Calculated results with some random noise added

approximate DFT-r2SCAN gives vacancy-assisted diffusion of substitutional B on In sites in bixbyite In$_2$O$_3$ (-3 charge state) a migration barrier in all three dimensions of 2 eV.
approximate DFT-HSE06 predicts that vanadium interstitial migration in α-quartz GeO$_2$ (+2 charge state, unpaired electrons: 3) has a migration energy barrier along the [0 0 1] direction of 0.63 eV.
approximate DFT-r2SCAN gives Zr interstitial migration in wurtzite BeO (+2 charge state) (remark: If the spin changes on the way, to 2 unpaired electrons, the barrier in r2SCAN could be as low as 1.98 eV) a migration barrier within the (0 0 1) plane of 2.17 eV.
approximate DFT-HSE06 gives Mn interstitial migration in orthorhombic Si$_2$N$_2$O (+2 charge state, unpaired electrons: 5) a migration energy barrier along the [0 0 1] direction of 0.78 eV.
approximate DFT-r2SCAN gives Zr migration by the interstitial mechanism in HfO2 in P21/c (monoclinic, charge +4) a migration energy barrier along the [1 0 0] direction of 2.26 eV.
approximate DFT-r2SCAN gives Mg migration by the vacancy mechanism in NiSi in Pnma (orthorhombic, on Ni's site, paired with a vacancy of Ni) (remark: 2 of the search's elastic bands or relaxations gave no result, which could hide a lower path) a migration energy barrier along the [0 1 0] direction of 2.53 eV.
approximate DFT-r2SCAN gives B interstitial migration in Ru a migration energy barrier along the [0 0 1] direction of 1.79 eV.
approximate DFT-r2SCAN predicts that Ge interstitial migration in zinc-blende ZnS (neutral) has a migration barrier in all three dimensions of 0.56 eV.
approximate DFT-r2SCAN gives vacancy-assisted diffusion of substitutional Cl on O sites in garnet Y$_3$Al$_5$O$_{12}$ (+3 charge state) a migration barrier in all three dimensions of 2.76 eV.
approximate DFT-HSE06 predicts that P interstitial migration in GaAs (-1 charge state) has a migration barrier in all three dimensions of 0.68 eV.
approximate DFT-r2SCAN predicts that Ti interstitial migration in bixbyite Sc$_2$O$_3$ (+4 charge state) (remark: r2SCAN's barrier changed by -0.44 eV from the smaller supercell to the larger, so it may not be converged in the cell's size; In r2SCAN a form with the displaced host atom further from the guest, or the host further rearranged, lies up to 0.1 eV below the lowest compact form) has a migration barrier in all three dimensions of 1.73 eV.
approximate DFT-r2SCAN predicts that vacancy-assisted diffusion of substitutional Cu on Zn sites in ZnSe (-2 charge state, unpaired electrons: 1) has a migration barrier in all three dimensions of 1.48 eV.
approximate DFT-r2SCAN gives Na migration by the interstitial mechanism in ZrSiO4 in I41/amd (zircon-type, charge +1) a migration energy barrier along the [0 0 1] direction of 0.78 eV.
approximate DFT-r2SCAN gives In interstitial migration in ordered zinc-blende SiGe (+1 charge state) (remark: In r2SCAN the search met a form with two or more host atoms on other elements' sites, 1.3 eV under the path's top) a migration barrier in all three dimensions of 1.29 eV.
approximate DFT-r2SCAN gives Ti interstitial migration in ordered zinc-blende InGaAs$_2$ (+2 charge state, unpaired electrons: 2) a migration barrier within the (0 0 1) plane of 1.23 eV.
approximate DFT-r2SCAN predicts that Zr migration by the interstitial mechanism in TiO2 in I41/amd (anatase, charge +4) has a migration barrier in all three dimensions of 1.83 eV.
approximate DFT-r2SCAN gives vacancy-assisted diffusion of substitutional Nb on Ir sites in Ir a migration barrier in all three dimensions of 2.82 eV.
approximate DFT-r2SCAN gives Ru migration by the interstitial mechanism in SnO2 in P42/mnm (rutile, charge +2) (remark: At the highest saddle the closed shell isn't the lowest electronic state; If the spin changes on the way, to 2 unpaired electrons, the barrier in r2SCAN could be as low as 1.88 eV) a migration barrier in all three dimensions of 3.07 eV.
approximate DFT-r2SCAN predicts that F interstitial migration in WC-type TaN (remark: In r2SCAN a form with the displaced host atom further from the guest, or the host further rearranged, lies up to 1.2 eV below the lowest compact form) has a migration energy barrier along the [0 0 1] direction of 3.66 eV.
approximate DFT-r2SCAN gives Sb migration by the interstitial mechanism in SnO in P4/nmm (tetragonal, charge +1) a migration barrier within the (0 0 1) plane of 0.47 eV.
approximate DFT-HSE06 predicts that Li interstitial migration in bulk 2H-MoS$_2$ (+1 charge state) has a migration barrier within the (0 0 1) plane of 0.32 eV.
approximate DFT-r2SCAN predicts that C interstitial migration in zircon-type HfSiO$_4$ (+4 charge state) has a migration energy barrier along the [0 0 1] direction of 1.86 eV.
approximate DFT-r2SCAN gives Si interstitial migration in θ-Al$_2$O$_3$ (neutral) a migration energy barrier along the [0 1 0] direction of 0.71 eV.
approximate DFT-r2SCAN gives Ta interstitial migration in bulk 2H-WSe$_2$ (neutral, unpaired electrons: 5) (remark: If the spin changes on the way, to 1 unpaired electrons, the barrier in r2SCAN could be as low as 1.43 eV; If the spin changes on the way, to 3 unpaired electrons, the barrier in r2SCAN in the smaller cell could be as low as 1.36 eV) a migration barrier within the (0 0 1) plane of 1.81 eV.